These calculated values have been blurred a little, so none is exact

Within approximate HSE06, a complex of a hydrogen interstitial and a fluorine interstitial (H<sub>i</sub>–F<sub>i</sub>) in ZnGaInO<sub>4</sub> (space group No. 10) (ordered arrangement of the alloy atoms) (remark: F_i can rearrange into a lower defect) is found to have a pair binding energy (isolated defects minus complex) for neutral defects of 3.05 eV.
A complex of a vacancy on the oxygen sublattice and titanium at the hafnium position (VO–TiHf) in baddeleyite-type HfO<sub>2</sub> was studied in approximate HSE06, where its (+/2+) charge transition level above the VBM equals 3.51 eV.